Estimates, from a fitted model

# ML-estimated direct gap [eV]; ML-estimated melting temperature [kelvin]
O7Pd2Sm2, 1.9, 1852
MgO4Te, 3.8, 1621
CuH16I2N2O6, 2.9, 517
EuMoN3, 1.3, 1727
Fe2Mn2S5, 1.2, 1290
Ba2CdGeHf2N6, 3.0, 1807
O7Os2Zn2, 0.26, 1511
Al0.5Fe1.5O3 (R-3c), 2.5, 1782
GeS0.6Te0.4, 1.0, 837
Fe2O4Pr, 1.3, 1762
AgCl6InP2, 3.1, 544
Pb2S1.59BiSe0.41Br3, 2.1, 812
Fe4O3, 1.6, 1505
Tm0.8La0.2N, 1.3, 2717
monoclinic In3P3Ru (P2_1), 1.2, 1204
LaBiO3 (P21/c), 3.3, 1633